Machine-learning estimates, not calculations

Q: What does ML-estimated r2SCAN+rVV10 give for the orthorhombic NiSi(011)/orthorhombic Rb2Se3(110) interface (remark: this method failed a lab check: work of separation)?
A: The work per unit area to separate the interface into two free surfaces is 0.74 J m-2.

Q: What does ML-estimated r2SCAN+rVV10 give for P4/mmm MnPt(001) on Fd-3m Si(100) (remark: this method failed a lab check: work of separation)?
A: The work per unit area to separate the interface into two free surfaces is 4.14 J m-2.

Task: estimate the ML-estimated r2SCAN+rVV10 result for I4/mcm Mo5Ge3(100) on Fm-3m Cu(111).
Answer: work per unit area to separate the interface into two free surfaces 2.32 J m-2

Q: What does ML-estimated r2SCAN+rVV10 give for the C15 PrMg2(110)/tetragonal AgGaSe2(101) interface (remark: this method failed a lab check: work of separation)?
A: The work per unit area to separate the interface into two free surfaces is 2.03 J m-2.

Task: estimate the ML-estimated r2SCAN+rVV10 result for the tetragonal Mo5Ge3(101)/cubic Pd3Sn(111) interface.
Answer: work per unit area to separate the interface into two free surfaces 3.06 J m-2

Q: What does ML-estimated r2SCAN+rVV10 give for the tetragonal YSi2(101)/tetragonal CuAl2(101) interface?
A: The work per unit area to separate the interface into two free surfaces is 1.98 J m-2.

Q: What does ML-estimated r2SCAN+rVV10 give for the monoclinic Ta2Se3(10-1)/cubic RbBr(100) interface (remark: this method failed a lab check: work of separation)?
A: The work per unit area to separate the interface into two free surfaces is 0.3 J m-2.

Task: estimate the ML-estimated r2SCAN+rVV10 result for Fm-3m TaC(100) on Pnma PdSi(101).
Answer: work per unit area to separate the interface into two free surfaces 1.96 J m-2

Task: estimate the ML-estimated r2SCAN+rVV10 result for the cubic Nb3Pt(110)/orthorhombic Sr2SnS4(100) interface (remark: this method failed a lab check: work of separation).
Answer: work per unit area to separate the interface into two free surfaces 2.71 J m-2

Q: What does ML-estimated r2SCAN+rVV10 give for the hexagonal Ru(0001)/hexagonal WS2(0001) interface (remark: this method failed a lab check: work of separation)?
A: The work per unit area to separate the interface into two free surfaces is 1.47 J m-2.

Task: estimate the ML-estimated r2SCAN+rVV10 result for P63/mmc Ru(0001) on R-3m LiCoO2(0001) (remark: this method failed a lab check: work of separation).
Answer: work per unit area to separate the interface into two free surfaces 0.99 J m-2

Q: What does ML-estimated r2SCAN+rVV10 give for the cubic V3Sb(110)/chalcopyrite CuAlTe2(110) interface (remark: this method failed a lab check: work of separation)?
A: The work per unit area to separate the interface into two free surfaces is 2.95 J m-2.